Values estimated by a neural network for possibly hypothetical materials

With ML-r2SCAN+rVV10, we obtain for As₃Ba₆Br₁₄FNa₆Pu₂ (P-3m1) a ΔE_f of -2.09 eV per atom.
Calculations on the (10-1) face of CoGe₂Ni (P2/m) with ML-PBEsol yield a surface energy σ of 1.72 J/m^2.
With ML-r2SCAN, we obtain for In and Rh on each other's sites in HfBe5In4Rh2W5 (Pbam) (charge: 0) an energy required to interchange two atoms on nearby lattice sites of 2.02 eV.
Calculations on silver containing dissolved hafnium at 600 kelvin with ML-r2SCAN yield a grain-boundary segregation free energy ΔG_seg of -0.09 eV.